Estimates for ideal, clean interfaces

WSi2(110) deposited on Co2FeAl(111) by ML-estimated r²SCAN+rVV10 => work of separation 4.27 J/m²
TaMoN(001) deposited on NbGa3(001) by ML-estimated r²SCAN+rVV10 => work of separation 1.81 J/m²
YPt3(100) deposited on Co2MnSi(110) by ML-estimated r²SCAN+rVV10 => work of separation 4.02 J/m²
Pm-3n Nb3Te(111) on F-43m ZnS(111)A by ML-estimated r²SCAN+rVV10 (remark: this method failed a lab check: work of separation) => work of separation 2.26 J/m²